InGaAs (93.75% In)/InAsP (25% P) heterojunction, coherently strained to (001)-oriented AlAs0.5Sb0.5 / ML-HSE06 + SOC (remark: this method failed a lab check) / ΔE_v (In0.9375Ga0.0625As relative to InAs0.75P0.25) 0.11 eV
GaAsSb (43.75% Sb)/ZnMgSe (31.25% Zn) heterojunction, coherently strained to (001)-oriented InP / ML-HSE06 + SOC (remark: this method failed a lab check) / ΔE_v (GaAs0.5625Sb0.4375 relative to Zn0.3125Mg0.6875Se) 1.89 eV
AlGaSb (31.25% Al)/In0.25Al0.75As0.4375Sb0.5625 heterojunction, coherently strained to (110)-oriented InP / ML-HSE06 + SOC (remark: this method failed a lab check) / ΔE_v (Al0.3125Ga0.6875Sb relative to In0.25Al0.75As0.4375Sb0.5625) 0.54 eV
GaAsSb (50% Sb)/InAsP (6.25% P) heterojunction, coherently strained to (001)-oriented InAs0.25P0.75 / ML-HSE06 + SOC (remark: this method failed a lab check) / ΔE_v (GaAs0.5Sb0.5 relative to InAs0.9375P0.0625) 0.30 eV
ZnSe/Cd0.0625Mg0.9375S0.6875Se0.3125 heterojunction, coherently strained to (001)-oriented Zn0.375Cd0.625Se / ML-HSE06 + SOC (remark: this method failed a lab check) / ΔE_v (ZnSe relative to Cd0.0625Mg0.9375S0.6875Se0.3125) 1.13 eV
Ge/Si0.96875Sn0.03125 on InP(001) / ML-HSE06 + SOC (remark: this method failed a lab check) / ΔE_v (Ge relative to Si0.96875Sn0.03125) 0.50 eV
Hg0.375Cd0.625Te/InP0.625Sb0.375 on In0.75Al0.25As(001) / ML-HSE06 + SOC (remark: this method failed a lab check) / ΔE_v (Hg0.375Cd0.625Te relative to InP0.625Sb0.375) 0.18 eV
SiGe (96.875% Ge)/In0.625Al0.375As0.1875P0.8125 heterojunction, coherently strained to (001)-oriented Ge / ML-HSE06 + SOC (remark: this method failed a lab check) / ΔE_v (Si0.03125Ge0.96875 relative to In0.625Al0.375As0.1875P0.8125) 0.99 eV